Machine-learning estimates, not calculations

According to ML-estimated r²SCAN+rVV10, a film of R-3m RbYS2(0001) on Immm K2PtS2(011) has a work of separation per unit area of 0.4 J/m2.
According to ML-estimated r²SCAN+rVV10, a film of P6_3/mmc Ti3SiC2(10-12) on P-4m2 InGaSb2(100) [zincblende (110)] (remark: this method failed a lab check: work of separation) has a work of separation per unit area of 1.5 J/m2.
At the ML-estimated r²SCAN+rVV10 level, a film of P6_3/mmc Sr(0001) on R-3c Al2O3(0001) (remark: this method failed a lab check: work of separation) shows a work of separation per unit area of 1.9 J/m2.
According to ML-estimated r²SCAN+rVV10, a film of P4/mmm MnIr(110) on F-43m AlSb(110) (remark: this method failed a lab check: work of separation) has a work of separation per unit area of 2.6 J/m2.
At the ML-estimated r²SCAN+rVV10 level, Fm-3m Ca(110) on Pca21 HfO2(100) (remark: this method failed a lab check: work of separation) shows a work of separation per unit area of 1.2 J/m2.
At the ML-estimated r²SCAN+rVV10 level, I4/mcm Ta5Ge3(110) on I-42d CaGeN2(110) (remark: this method failed a lab check: work of separation) shows a work of separation per unit area of 3.3 J/m2.
At the ML-estimated r²SCAN+rVV10 level, a film of R-3m KLaTe2(10-14) on P4_2/mnm ZnSb2O6(100) shows a work of separation per unit area of 1.1 J/m2.
At the ML-estimated r²SCAN+rVV10 level, a film of R-3m Sb2Te3(0001) on P6_3/mmc LaSeF(0001) shows a work of separation per unit area of 0.4 J/m2.